Values estimated by a neural network for materials that may not exist.

Calculations on Dy₃Ga₃Cu₆Ir₂Au₃ (P3̄m1, trigonal) with ML-DFT-r2SCAN yield a plasma frequency of 4.09 eV.

Calculations on Li₂WO₃ (Immm, orthorhombic) with ML-DFT-r2SCAN yield a plasma frequency of 3.46 eV.

Calculations on La₂IrSn₈ (P4/mmm, tetragonal) with ML-DFT-r2SCAN yield a plasma frequency of 3.66 eV.

With ML-DFT-r2SCAN, we obtain for CeCr₂Al₂₀ (Fd3̄m, cubic) a plasma frequency of 2.73 eV.

Calculations on YbAgGe (Pnma, orthorhombic) with ML-DFT-r2SCAN yield a plasma frequency of 2.38 eV.

With ML-DFT-r2SCAN, we obtain for Mg14AlSb (P312) a plasma frequency of 5.02 eV.

With ML-DFT-r2SCAN, we obtain for GaNiMo₄P₃ (Pm, monoclinic) a plasma frequency of 2.33 eV.

With ML-DFT-r2SCAN, we obtain for BaSrCo₂Ge₂ (Pm, monoclinic) a plasma frequency of 1.67 eV.

With ML-DFT-r2SCAN, we obtain for Au₆HfBi₂ (R3m, rhombohedral) a plasma frequency of 2.98 eV.

Calculations on Zr₄RhIn (Cmcm, orthorhombic) with ML-DFT-r2SCAN yield a plasma frequency of 3.08 eV.

Calculations on Ca₅Au₂Ge₂ (Cmce, orthorhombic) with ML-DFT-r2SCAN yield a plasma frequency of 2.14 eV.

With ML-DFT-r2SCAN, we obtain for AlCo₈ (I4/mmm, tetragonal) a plasma frequency of 5.79 eV.

Calculations on Hf₄FeP (P4/mcc, tetragonal) with ML-DFT-r2SCAN yield a plasma frequency of 2.39 eV.

With ML-DFT-r2SCAN, we obtain for FeCu₄Pt₃ (Immm, orthorhombic) a plasma frequency of 4.74 eV.

With ML-DFT-r2SCAN, we obtain for Mn8Si (P21/m) a plasma frequency of 2.66 eV.

Calculations on HfVMn (P1̄, triclinic) with ML-DFT-r2SCAN yield a plasma frequency of 2.22 eV.

With ML-DFT-r2SCAN, we obtain for Hf₄NbC₄ (I4/m, tetragonal) a plasma frequency of 3.70 eV.

Calculations on Y₃FeAg (P2₁/m, monoclinic) with ML-DFT-r2SCAN yield a plasma frequency of 1.73 eV.

With ML-DFT-r2SCAN, we obtain for La₃Ru₃Al₈ (Immm, orthorhombic) a plasma frequency of 2.61 eV.

Calculations on La₂Zr₂VGe₆Bi (P2₁/m, monoclinic) with ML-DFT-r2SCAN yield a plasma frequency of 2.28 eV.

Calculations on Th₃Mn₂ReGe₂Te (Pnma, orthorhombic) with ML-DFT-r2SCAN yield a plasma frequency of 1.38 eV.

Calculations on ScNiAgCu (I4̄m2, tetragonal) with ML-DFT-r2SCAN yield a plasma frequency of 4.83 eV.

Calculations on CaRh₄P₃ (P4/mmm, tetragonal) with ML-DFT-r2SCAN yield a plasma frequency of 3.71 eV.

Calculations on Dy3LaN4 (Pm-3m) with ML-r2SCAN, from the Fermi surface yield a direction-averaged plasma frequency of 0.95 eV.

With an ML model of the bands' velocities (r2SCAN, with PBEsol's spin-orbit correction), we obtain for Cr3C2 (P2221) a plasma energy ħω_p (r2SCAN) of 1.93 eV.

With ML-DFT-r2SCAN, we obtain for CoPt₉In₂ (P6̄m2, hexagonal) a plasma frequency of 3.98 eV.

Calculations on GeGa5Al (P4/mmm) with ML-DFT-r2SCAN yield a plasma frequency of 9.19 eV.

Calculations on TaPt6Ag (I4/mcm) with ML-DFT-r2SCAN yield a plasma frequency of 4.13 eV.

With ML-DFT-r2SCAN, we obtain for V₆In₁₀Ag₆C₉ (I4/mcm, tetragonal) a plasma energy ħω_p (r2SCAN) of 3.21 eV.

With ML-r2SCAN+rVV10, we obtain for PdGeAs2 (Pmc21) a plasma frequency of 3.46 eV.

Calculations on Hf₆PtBi₂ (P6̄2m, hexagonal) with ML-DFT-r2SCAN yield a plasma frequency of 3.31 eV.

Calculations on K₃Co₄As₄ (I4̄3m, cubic) with ML-DFT-r2SCAN yield a plasma frequency of 1.63 eV.